According to ML-r²SCAN, Zr2GaC [R3m] has an ωp,min of 1.66 eV.
At the ML-r²SCAN level, LaRh4B [P6/mmm] shows an ωp,min of 3.26 eV.
At the ML-r²SCAN level, LaSc2As9 [P4/mmm] shows an ωp,min of 4.39 eV.
According to ML-r²SCAN, Ni2MoPtP2 [P4mm] has an ωp,min of 2.64 eV.
According to ML-r²SCAN, Co9Si4N2 [I-42m] has an ωp,min of 1.34 eV.
At the ML-r²SCAN level, NiAu14Sn [Amm2] shows an ωp,min of 5.12 eV.
According to ML-r²SCAN, Ca2In4AuGa3 [P-4m2] has an ωp,min of 2.48 eV.
According to ML-r²SCAN, CaTm2Cu2Al7 [R-3m] has an ωp,min of 3.44 eV.
At the ML-r²SCAN level, CaNi3SB [P6/mmm] shows an ωp,min of 2.68 eV.
According to ML-r²SCAN, La14Gd2Al7Si16Bi [Cmce] has an ωp,min of 1.47 eV.
According to ML-r²SCAN, Y3Co3Zn8 [Immm] has an ωp,min of 2.48 eV.
According to ML-r²SCAN, Sr6PdNi2Au [R3] has an ωp,min of 1.93 eV.
According to ML-r²SCAN, Sr3In8Sn3Ge4 [C2/c] has an ωp,min of 2.28 eV.
At the ML-r²SCAN level, Y3TiIr2Ru2 [P4/mmm] shows an ωp,min of 4.37 eV.
According to ML-r²SCAN, TaV2Ag5P5W2 [R3] has an ωp,min of 1.53 eV.
At the ML-r²SCAN level, Y4Mg3Zr2Mn4In [Cmmm] shows an ωp,min of 1.39 eV.
According to ML-r²SCAN, Ba3Ga2Si3 [Cmcm] has an ωp,min of 1.38 eV.
At the ML-r²SCAN level, MgIrPd [P6_3/mmc] shows an ωp,min of 3.74 eV.
According to ML-r²SCAN, Sc3Pd4Au [R-3m] has an ωp,min of 4.77 eV.
At the ML-r²SCAN level, CaRhZnGa [R3m] shows an ωp,min of 3.24 eV.
At the ML-r²SCAN level, Ba2Zn4GaV3 [P-4m2] shows an ωp,min of 1.07 eV.
At the ML-r2SCAN+rVV10 level, Ta3MoS8 [Cm] shows an ωp,min of 0.32 eV.
According to ML-r²SCAN, Y2Mo2C3 [C2/m] has an ωp,min of 2.13 eV.
According to ML-r²SCAN, YPtAg [P-1] has an ωp,min of 3.27 eV.